Estimated by a model fitted to DFT

formula, functional, remark, result
CuAu(101)/Ti-terminated Ti2AlN(0001) (211 MAX type), ML-predicted r2SCAN+rVV10, "this method has passed no lab check, and failed one on pairs that react", separation work 4.3 J m⁻²
orthorhombic NiSi(011)/orthorhombic YCuS2(100) interface, ML-predicted r2SCAN+rVV10, this method failed a lab check: work of separation, ideal work of separation (W_sep) 1 J m⁻²
I4/m Ga2Te5(101) on R-3m Sr2NI(10-11), ML-predicted r2SCAN+rVV10, -, ideal work of separation (W_sep) 0.6 J m⁻²
tetragonal Sn(100)/rhombohedral Sb(01-15) interface, ML-predicted r2SCAN+rVV10, -, ideal work of separation (W_sep) 0.6 J m⁻²